Estimated by a model fitted to DFT

surrogate HSE06 hybrid DFT predicts that the W-W pair (WHf–WHf) in ferroelectric orthorhombic HfO2 (remark: shallow levels aren't counted) has a charge-state transition level (1-/2-) referenced to the VBM of 4.82 eV.